Machine-learning estimates, not calculations

| Formula | Theory | Remark | Work of separation [J/m²] |
|---|---|---|---|
| Ni(111) deposited on LiGaO2(100) | ML-r2SCAN+rVV10 | this method failed a lab check: a work of adhesion's change between two substrates | 1.97 |
| GeSe(100) [Pnma]/CdCl2(0001) [R-3m] | ML-r2SCAN+rVV10 | - | 0.24 |
| Pnnm CuSe2(010) on I4/mmm Gd2BiO2(101) | ML-r2SCAN+rVV10 | - | 1.26 |
| Au(001) deposited on Sc-terminated ScB2(11−21) | ML-r2SCAN+rVV10 | this method has passed no lab check, and failed one on pairs that react | 2.73 |
| CuZn(110) deposited on Zr-terminated CaZrO3(010) | ML-r2SCAN+rVV10 | this method failed a lab check: a work of adhesion's change between two substrates | 1.08 |
| Mg(10-10) [P63/mmc]/LaNbO4(22-1) [C2/c] | ML-r2SCAN+rVV10 | this method failed a lab check: work of separation | 1.01 |
| Cu2CdSnTe4(001) [I-42m]/CaTe(100) [Fm-3m] | ML-r2SCAN+rVV10 | - | 0.61 |
| Ti2GaC(0001) [P63/mmc]/Ti3B4(001) [Immm] | ML-r2SCAN+rVV10 | - | 3.22 |